Formula	Theory	Remark	DC dielectric constant
melt-quenched amorphous Ge71Sb12Si17	ML-r²SCAN	a learned potential made the glass	22.4
amorphous Ge77B23 oxynitride with 70% N	ML-r²SCAN	a learned potential made the glass	9.7
melt-quenched amorphous Ge23Se56Si21	ML-r²SCAN	a learned potential made the glass	10.9
amorphous Sc75Fe25 oxynitride with 19% N	ML-r²SCAN	a learned potential made the glass	20.9
melt-quenched amorphous Se14Si55Ta31	ML-r²SCAN	a learned potential made the glass	16.9
melt-quenched amorphous Ge9Sb22Se24Te45	ML-r²SCAN	a learned potential made the glass	29.9
melt-quenched amorphous Zr0.36Si0.36Ga0.28O1.86	ML-r²SCAN	a learned potential made the glass	10.9
melt-quenched amorphous Si0.75P0.2Ge0.05O2.1	ML-r²SCAN	a learned potential made the glass	4.08
melt-quenched amorphous Hf0.7P0.25B0.05O2.1	ML-r²SCAN	a learned potential made the glass	12.5
melt-quenched amorphous Nb0.58Al0.23Ti0.19O2.175	ML-r²SCAN	a learned potential made the glass	19.8
melt-quenched amorphous Si0.82Sr0.09Al0.09O1.865	ML-r²SCAN	a learned potential made the glass	4.98
amorphous Ge37As30Se33	ML-r²SCAN	a learned potential made the glass	17.5
melt-quenched amorphous Si0.76Ge0.24O2	ML-r²SCAN	a learned potential made the glass	4.17
melt-quenched amorphous As9Ge19Sb7Te65	ML-r²SCAN	a learned potential made the glass	28.8
amorphous Si35Ti28Sr20La17 oxide	ML-r²SCAN	a learned potential made the glass	13.7
melt-quenched amorphous Zr0.49Hf0.32Ba0.19O1.81	ML-r²SCAN	a learned potential made the glass	19.1
amorphous Sn56Ga32In12 oxide	ML-r²SCAN	a learned potential made the glass	14.0
melt-quenched amorphous Sr0.57Hf0.24Si0.1Zr0.09O1.43	ML-r²SCAN	a learned potential made the glass	13.9
melt-quenched amorphous Zr0.51Te0.49O2	ML-r²SCAN	a learned potential made the glass	18.7
melt-quenched amorphous YOxNy (N/(N+O) = 0.61)	ML-r²SCAN	a learned potential made the glass	21.1
melt-quenched amorphous Si0.87Ba0.13O1.87	ML-r²SCAN	a learned potential made the glass	5.46
melt-quenched amorphous Al0.9Ge0.05B0.05O1.525	ML-r²SCAN	a learned potential made the glass	8.4
melt-quenched amorphous As50Si22Te28	ML-r²SCAN	a learned potential made the glass	14.3
melt-quenched amorphous Ge0.35Ti0.35Si0.3O2	ML-r²SCAN	a learned potential made the glass	8.0
melt-quenched amorphous Ge0.39Zn0.36W0.2In0.05O1.815	ML-r²SCAN	a learned potential made the glass	10.1
melt-quenched amorphous N35Y65 (2.717 g/cm3)	ML-r²SCAN	a learned potential made the glass	16.9
amorphous Ti63Ge34Si3 oxide	ML-r²SCAN	a learned potential made the glass	16.2
amorphous Si88Al8B4 oxide	ML-r²SCAN	a learned potential made the glass	3.91
melt-quenched amorphous Si0.59La0.37B0.04OxNy (N/(N+O) = 0.5)	ML-r²SCAN	a learned potential made the glass	15.0
amorphous Zn44In33Sn23 oxide	ML-r²SCAN	a learned potential made the glass	15.1
melt-quenched amorphous Al0.57Si0.43OxNy (N/(N+O) = 0.5)	ML-r²SCAN	a learned potential made the glass	8.6
melt-quenched amorphous Zr0.5Ta0.47Al0.03O2.22	ML-r²SCAN	a learned potential made the glass	20.8